Surrogate-model predictions

- InGaSb₂ (112) [P-4m2] [zincblende (110)] deposited on Ba₃P₄ (100) [Fdd2]: ML-r2SCAN+rVV10 W_sep 0.8 J/m²